Within ML-DFT-r2SCAN, an AlFe electrode on a-Al2O3, interfacial oxygen 2 nm⁻² (remark: a learned potential made the glass; this method failed a lab check) is found to have an effective work function of 3.82 eV. a BeSn electrode on a-Al2O3 was studied in ML-DFT-r2SCAN (remark: a learned potential made the glass; this method failed a lab check), where its effective work function equals 3.88 eV. Within ML-DFT-r2SCAN, a Zr3Ta electrode on a-ZrO2 (remark: a learned potential made the glass; this method failed a lab check) is found to have an effective work function of 3.73 eV. Within ML-DFT-r2SCAN, a Re3La electrode on a-HfO2, interfacial oxygen 7 nm⁻² (remark: a learned potential made the glass; this method failed a lab check) is found to have an effective work function of 3.62 eV. crystalline Ta3LaN4 on amorphous ZrO2 was studied in ML-DFT-r2SCAN (remark: a learned potential made the glass; this method failed a lab check), where its effective work function equals 3.67 eV. a crystalline Ti3AlC4 electrode on a-HfO2 was studied in ML-DFT-r2SCAN (remark: a learned potential made the glass; this method failed a lab check), where its effective work function equals 3.52 eV. Within ML-DFT-r2SCAN, largely disordered Al3Sn on amorphous ZrO2 (remark: a learned potential made the glass; this method failed a lab check) is found to have an effective work function of 3.64 eV. Within ML-DFT-r2SCAN, an AlTc electrode on a-Al2O3 (remark: a learned potential made the glass; this method failed a lab check) is found to have an effective work function of 3.95 eV. Within ML-DFT-r2SCAN, a crystalline La3TaC4 electrode on a-HfO2 (remark: a learned potential made the glass; this method failed a lab check) is found to have an effective work function of 3.41 eV. Within ML-DFT-r2SCAN, a CuTa electrode on a-HfSiO4 (remark: a learned potential made the glass; this method failed a lab check) is found to have an effective work function of 4.18 eV. a crystalline ReC electrode on a-Al2O3, interfacial oxygen 4.5 nm⁻² was studied in ML-DFT-r2SCAN (remark: a learned potential made the glass; this method failed a lab check), where its effective work function equals 5.49 eV. a Tc3Rh electrode on a-ZrO2, interfacial oxygen 2 nm⁻² was studied in ML-DFT-r2SCAN (remark: a learned potential made the glass; this method failed a lab check), where its effective work function equals 4.46 eV.